# Predictions of a model fitted to DFT for known or invented materials (not first-principles results)

Q: What does ML-r2SCAN+rVV10 give for calcium scandium sulfide (Ca2Sc6S9) (P-31m, trigonal)?
A: The predicted band-gap energy is 0.00 eV.

Q: What does ML-DFT-r2SCAN give for Na2Si3O7·H2O (P2_1/c, monoclinic)?
A: The predicted band-gap energy is 5.50 eV.

Task: estimate the ML-DFT-r2SCAN result for LaNiSiN (P4/nmm, tetragonal).
Answer: predicted band-gap energy 0.00 eV

Q: What does ML-DFT-r2SCAN give for BaRa3Zn2Hg2O8 (Pmn2_1, orthorhombic)?
A: The predicted band-gap energy is 1.59 eV.

Q: What does ML-rev-vdW-DF2 give for thallium magnesium telluride (Tl2MgTe2) (R-3m, rhombohedral)?
A: The predicted band-gap energy is 0.12 eV.

Q: What does ML-DFT-r2SCAN give for RhPt2Au2 (P4/nmm)?
A: The predicted band-gap energy is 0.00 eV.

Q: What does ML-DFT-r2SCAN give for Ca4Cu3Hg9O16 (C2/m)?
A: The predicted band-gap energy is 0.87 eV.

Q: What does ML-DFT-r2SCAN give for Ca2LaCu intermetallic (P4mm, tetragonal)?
A: The predicted band-gap energy is 0.00 eV.